Machine-learning estimates for real and hypothetical materials

compound	space group	case	method	dissolution energy from the elemental solute [eV]
hexagonal zirconium (Zr)	P63/mmc	isolated Mo solute atom	ML-r²SCAN	1.24